Sn2TiS6 (space group P42/nmc)
functional: ML-hybrid DFT (HSE06)
net moment: 0.000 μB per atom